Machine-learning estimates, not calculations

[ML-r2SCAN+rVV10] Pnma TlF3(101) on Fm-3m SrO(100): ideal work of separation (W_sep) = 1.6 J/m^2
[ML-r2SCAN+rVV10] Pm-3m ZrRu(111)/Fm-3m ScSb(100) interface: ideal work of separation (W_sep) = 2.7 J/m^2